Surrogate-model predictions

Task: estimate the ML-predicted r²SCAN+rVV10 result for the NaBr(100) [Fm-3m]/GeTe(110) [Fm-3m] interface.
Answer: interfacial work of separation 0.29 J/m^2

Task: estimate the ML-predicted r²SCAN+rVV10 result for the CuS2(100) [Pa-3]/AlAs(100) [F-43m] interface (remark: this method failed a lab check: work of separation).
Answer: interfacial work of separation 1.12 J/m^2

Q: What does ML-predicted r²SCAN+rVV10 give for I4/mcm Hf2Si(211) on Fm-3m Ag(110)?
A: The interfacial work of separation is 2.49 J/m^2.

Task: estimate the ML-predicted r²SCAN+rVV10 result for the AlN(11-20) [P6_3mc]/ScNiBi(110) [F-43m] interface.
Answer: interfacial work of separation 1.63 J/m^2

Q: What does ML-predicted r²SCAN+rVV10 give for the TmIn3(100) [Pm-3m]/NbAs(001) [I4_1md] interface?
A: The interfacial work of separation is 3.14 J/m^2.

Q: What does ML-predicted r²SCAN+rVV10 give for the Hf2Si(001) [I4/mcm]/MoSi2(001) [I4/mmm] interface?
A: The interfacial work of separation is 4.39 J/m^2.

Task: estimate the ML-predicted r²SCAN+rVV10 result for the CsF(100) [Fm-3m]/SiC(110) [F-43m] interface.
Answer: interfacial work of separation 0.82 J/m^2

Q: What does ML-predicted r²SCAN+rVV10 give for the Lu(0001) [P6_3/mmc]/MgSiAs2(100) [I-42d] interface (remark: this method failed a lab check: work of separation)?
A: The interfacial work of separation is 2.64 J/m^2.